A fitted model's guesses for real and hypothetical materials.

Calculations on a-ZrO$_{2}$ with a W$_{3}$Cd overlayer with ML-r²SCAN (remark: a learned potential made the glass) yield a work per unit area to separate the interface without relaxation of 1.36 J m⁻².

Calculations on a-SiO$_{2}$ with a HfNi overlayer with ML-r²SCAN (remark: a learned potential made the glass) yield a work per unit area to separate the interface without relaxation of 2.29 J m⁻².

Calculations on a-ZrO$_{2}$ with a crystalline Ta$_{3}$AgC$_{4}$ overlayer with ML-r²SCAN (remark: a learned potential made the glass) yield a work per unit area to separate the interface without relaxation of 1.62 J m⁻².

Calculations on a-Al$_{2}$O$_{3}$ with a ReAl overlayer with ML-r²SCAN (remark: a learned potential made the glass) yield a work per unit area to separate the interface without relaxation of 1.87 J m⁻².

With ML-r²SCAN, we obtain for a-ZrO$_{2}$ with a crystalline V$_{3}$NbC$_{4}$ overlayer, interfacial oxygen 2 nm⁻² (remark: a learned potential made the glass) a work per unit area to separate the interface without relaxation of 3.21 J m⁻².

With ML-r²SCAN, we obtain for a-Al$_{2}$O$_{3}$ with a Mo$_{3}$W overlayer (remark: a learned potential made the glass) a work per unit area to separate the interface without relaxation of 2.32 J m⁻².

With ML-r²SCAN, we obtain for crystalline Nb3YN4 on amorphous ZrO2 (remark: a learned potential made the glass) a work per unit area to separate the interface without relaxation of 2.32 J m⁻².

With ML-r²SCAN, we obtain for a-Al$_{2}$O$_{3}$ with a La$_{3}$Ag overlayer (remark: a learned potential made the glass) a work per unit area to separate the interface without relaxation of 3.09 J m⁻².

Calculations on crystalline TcW on amorphous Al2O3 with ML-r²SCAN (remark: a learned potential made the glass) yield a work per unit area to separate the interface without relaxation of 2.34 J m⁻².

With ML-r²SCAN, we obtain for a-SiO$_{2}$ with a crystalline VN overlayer (remark: a learned potential made the glass) a work per unit area to separate the interface without relaxation of 0.75 J m⁻².

Calculations on a-ZrO$_{2}$ with a Sr$_{3}$Ca overlayer with ML-r²SCAN (remark: a learned potential made the glass) yield a work per unit area to separate the interface without relaxation of 3.11 J m⁻².

Calculations on a-HfO$_{2}$ with an In$_{3}$Co overlayer with ML-r²SCAN (remark: a learned potential made the glass) yield a work per unit area to separate the interface without relaxation of 0.47 J m⁻².

With ML-r²SCAN, we obtain for a-HfSiO$_{4}$ with an AlHf overlayer (remark: a learned potential made the glass) a work per unit area to separate the interface without relaxation of 1.88 J m⁻².

Calculations on a-Al$_{2}$O$_{3}$ with a crystalline Ta$_{3}$SnN$_{4}$ overlayer with ML-r²SCAN (remark: a learned potential made the glass) yield a work per unit area to separate the interface without relaxation of 0.85 J m⁻².

Calculations on a-ZrO$_{2}$ with a crystalline Ni$_{3}$Pt overlayer, interfacial oxygen 2 nm⁻² with ML-r²SCAN (remark: a learned potential made the glass) yield a work per unit area to separate the interface without relaxation of 1.99 J m⁻².

Calculations on a-Al$_{2}$O$_{3}$ with a crystalline Fe$_{3}$Hf overlayer with ML-r²SCAN (remark: a learned potential made the glass) yield a work per unit area to separate the interface without relaxation of 3.20 J m⁻².

With ML-r²SCAN, we obtain for AuOs on amorphous HfO2 with 4.5 O/nm² between them (remark: a learned potential made the glass) a work per unit area to separate the interface without relaxation of 2.29 J m⁻².

Calculations on a-HfO$_{2}$ with a PtY overlayer, interfacial oxygen 4.5 nm⁻² with ML-r²SCAN (remark: a learned potential made the glass) yield a work per unit area to separate the interface without relaxation of 3.62 J m⁻².

Calculations on a-ZrO$_{2}$ with a crystalline Mo$_{3}$Tc overlayer with ML-r²SCAN (remark: a learned potential made the glass) yield a work per unit area to separate the interface without relaxation of 2.70 J m⁻².

Calculations on a-ZrO$_{2}$ with a Sb$_{3}$Zr overlayer with ML-r²SCAN (remark: a learned potential made the glass) yield a work per unit area to separate the interface without relaxation of 1.03 J m⁻².

Calculations on a-ZrO$_{2}$ with an Y$_{3}$Rh overlayer with ML-r²SCAN (remark: a learned potential made the glass) yield a work per unit area to separate the interface without relaxation of 4.15 J m⁻².

Calculations on crystalline TaZrC2 on amorphous HfO2 with 2 O/nm² between them with ML-r²SCAN (remark: a learned potential made the glass) yield a work per unit area to separate the interface without relaxation of 3.60 J m⁻².

With ML-r²SCAN, we obtain for a-HfO$_{2}$ with a LuTa overlayer (remark: a learned potential made the glass) a work per unit area to separate the interface without relaxation of 3.68 J m⁻².

With ML-r²SCAN, we obtain for a-Al$_{2}$O$_{3}$ with an InNi overlayer, interfacial oxygen 7 nm⁻² (remark: a learned potential made the glass) a work per unit area to separate the interface without relaxation of 2.22 J m⁻².

With ML-r²SCAN, we obtain for SbNb on amorphous ZrO2 (remark: a learned potential made the glass) a work per unit area to separate the interface without relaxation of 0.46 J m⁻².

Calculations on a-HfSiO$_{4}$ with a MoOs overlayer with ML-r²SCAN (remark: a learned potential made the glass) yield a work per unit area to separate the interface without relaxation of 1.69 J m⁻².

With ML-r²SCAN, we obtain for a-Al$_{2}$O$_{3}$ with a HfTl overlayer, interfacial oxygen 7 nm⁻² (remark: a learned potential made the glass) a work per unit area to separate the interface without relaxation of 2.87 J m⁻².

Calculations on a-HfSiO$_{4}$ with a crystalline NbTaN$_{2}$ overlayer, interfacial oxygen 7 nm⁻² with ML-r²SCAN (remark: a learned potential made the glass) yield a work per unit area to separate the interface without relaxation of 2.83 J m⁻².

Calculations on crystalline Mo3Cu on amorphous HfSiO4 with ML-r²SCAN (remark: a learned potential made the glass) yield a work per unit area to separate the interface without relaxation of 1.59 J m⁻².

Calculations on a-Al$_{2}$O$_{3}$ with a crystalline AlW overlayer with ML-r²SCAN (remark: a learned potential made the glass) yield a work per unit area to separate the interface without relaxation of 2.29 J m⁻².

With ML-r²SCAN, we obtain for a-HfSiO$_{4}$ with a Sc$_{3}$Pb overlayer (remark: a learned potential made the glass) a work per unit area to separate the interface without relaxation of 2.43 J m⁻².

Calculations on a-ZrO$_{2}$ with a largely disordered NiTa overlayer, interfacial oxygen 4.5 nm⁻² with ML-r²SCAN (remark: a learned potential made the glass) yield a work per unit area to separate the interface without relaxation of 3.55 J m⁻².